crystal  space group  case  functional  remark  result
In₂La₃NaSe₈  Cmc2₁  promethium substituting for indium  an ML model of the study of a defect (r2SCAN, against HSE06's band edges)  further charges may be stable  ΔH_f of the defect at E_F = E_VBM + E_g/2 in its most favorable growth limit 0.88 eV
HfSiO₄  I4₁/amd  aluminum substituting for silicon, optimal growth conditions for forming the defect  ML-r2SCAN with HSE06 band edges  further charges may be stable  energy of defect formation with the Fermi level at the gap centre -0.40 eV
MgCd3Te4  Amm2  Li on Mg's site, in the growth that favours it most  ML-r2SCAN+rVV10 with HSE06 band edges  further charges may be stable  energy of defect formation with the Fermi level at the gap centre 0.19 eV
calcium-ferrite-type Co₂CaO₄  -  interstitial hydrogen atom, optimal growth conditions for forming the defect  ML-r2SCAN with HSE06 band edges  further charges may be stable  energy of defect formation with the Fermi level at the gap centre 1.61 eV
MgSiN₂  Pna2₁  lithium substituting for magnesium, optimal growth conditions for forming the defect  ML-r2SCAN with HSE06 band edges  further charges may be stable  energy of defect formation with the Fermi level at the gap centre 0.29 eV
BGa₇As₈  F4̄3m  gallium self-interstitial, optimal growth conditions for forming the defect  ML-r2SCAN with HSE06 band edges  further charges may be stable  energy of defect formation with the Fermi level at the gap centre 2.98 eV
CsSm(CO3)2  C2/c  F on O's site, in the growth that favours it most  ML-r2SCAN with HSE06 band edges  further charges may be stable  energy of defect formation with the Fermi level at the gap centre 1.95 eV
La₂O₂Te  I4/mmm  oxygen vacancy, optimal growth conditions for forming the defect  ML-r2SCAN with HSE06 band edges  further charges may be stable  energy of defect formation with the Fermi level at the gap centre -0.28 eV
Al₄Ca₂Se₇S  Ibca  aluminum vacancy, optimal growth conditions for forming the defect  ML-r2SCAN with HSE06 band edges  further charges may be stable  energy of defect formation with the Fermi level at the gap centre 1.31 eV
Ho3CuSiSe7  P63  Ni on Cu's site, in the growth that favours it most  ML-r2SCAN with HSE06 band edges  further charges may be stable  energy of defect formation with the Fermi level at the gap centre 0.72 eV
Al₂GeTe  I4̄2d  calcium substituting for aluminum  an ML model of the study of a defect (r2SCAN, against HSE06's band edges)  further charges may be stable  ΔH_f of the defect at E_F = E_VBM + E_g/2 in its most favorable growth limit 2.56 eV
B₃AcO₆  Ia3̄  actinium self-interstitial, optimal growth conditions for forming the defect  ML-r2SCAN with HSE06 band edges  further charges may be stable  energy of defect formation with the Fermi level at the gap centre 3.67 eV